Surrogate-model predictions

ML-r2SCAN+rVV10 gives CaF₂(110) [Fm3̄m] covered by Ga₂AsP(100) [P4̄m2] [zincblende (110)] an interface separation energy of 0.87 J/m2.
ML-r2SCAN+rVV10 gives Fm-3m AcH2(110) on Fm-3m Na2S(111) (remark: this method failed a lab check: work of separation) an interface separation energy of 0.75 J/m2.
ML-r2SCAN+rVV10 gives BiOI(001) [P4/nmm] covered by MgAu(111) [Pm3̄m] (remark: this method failed a lab check: work of separation) an interface separation energy of 0.53 J/m2.
ML-r2SCAN+rVV10 gives CoPt(001) [P4/mmm] covered by TiTc(110) [Pm3̄m] an interface separation energy of 4.95 J/m2.